Neural-network predictions for known or invented materials (not calculations):

1. orthorhombic Ba₃Pt₄Zn₄ in Immm, orthorhombic: ML-r2SCAN meta-GGA ε_2 at 633 nm 15.6